{"formula": "interface of SiGe (Ge fraction 0.96875) with germanium grown on GaAs(001)", "xc": "ML-HSE06 + SOC", "remark": "this method failed a lab check", "conduction band step from the first layer to the second layer [eV]": 0.00}
{"formula": "orthorhombic Be₂GeP₄Sn", "sg": "Pmn2₁", "case": "at 300 K", "xc": "ML-r2SCAN+rVV10", "isotopically pure lattice thermal conductivity [W m⁻¹ K⁻¹]": 41}
{"formula": "Fe2SbAs", "sg": "P63/mmc", "case": "Fe and Sb on each other's sites, charge: 0", "xc": "ML-DFT (r2SCAN)", "site-exchange energy for two neighboring atoms [eV]": 3.20}
{"formula": "rhombohedral Ag₉Au₈Ba₃Ga₄V₄", "sg": "R3̄m", "xc": "ML-DFT (r2SCAN)", "plasma frequency [eV]": 2.38}
{"formula": "monoclinic CsRbHfO₃ (cesium rubidium hafnium oxide)", "sg": "P2₁/m", "xc": "ML-DFT (r2SCAN)", "shear elastic modulus [GPa]": 19.2}
{"formula": "Ni5ZnO6", "sg": "C2/m", "case": "interstitial O", "xc": "ML-hybrid DFT (HSE06)", "remark": "further charges may be stable", "charge-state transition level (0/+) referenced to the VBM [eV]": 0.38}
{"formula": "P-6m2 MoP(10-10) on Pm-3m ThTe(110), fit 3", "xc": "ML-r2SCAN+rVV10", "remark": "this method failed a lab check", "ideal work of separation [J m-2]": 2.37}
{"formula": "C5H5Cl2N3", "sg": "Iba2", "xc": "ML-r2SCAN+rVV10", "electron effective mass [m_e]": 4.1}
{"formula": "Ca2Mg2GeSi", "sg": "P4mm", "case": "Al on Mg's site, in the growth that favours it most", "xc": "ML-r2SCAN with HSE06 band edges", "remark": "further charges may be stable", "defect formation energy E^f for a mid-gap Fermi level [eV]": 0.19}
{"formula": "NbNi deposited on hafnium silicate", "xc": "ML-DFT (r2SCAN)", "remark": "a learned potential made the glass; this method failed a lab check", "effective work function (EWF) [eV]": 4.20}
{"formula": "tetragonal intermetallic Y₈Zr", "sg": "I4/mmm", "case": "(112) facet", "xc": "ML-DFT (r2SCAN)", "surface energy [J m-2]": 1.04}
{"formula": "fcc indium metal", "case": "In diffusing interstitially, path: the easiest", "xc": "ML-r2SCAN on a learned potential's paths", "migration energy [eV]": 0.01}
{"formula": "gold", "case": "Al at infinite dilution", "xc": "ML-DFT (r2SCAN)", "heat of solution with respect to the pure elemental solute [eV]": -0.82}
{"formula": "TiNi₂Ga/4H-SiC(0001̄) interface", "xc": "ML-DFT (r2SCAN)", "interfacial energy γ [J m-2]": 1.66}
{"formula": "Mg₀.₆P₀.₄O₁.₂ deposited on 4H-SiC", "xc": "ML-r2SCAN with hybrid band edges", "remark": "a learned potential made the glass; this method failed a lab check", "conduction band step from the semiconductor to the insulator [eV]": 2.16}
{"formula": "Zr₃Si₂/AlGaN₂(0001) interface", "xc": "ML-DFT (r2SCAN)", "interfacial energy γ [J m-2]": 0.16}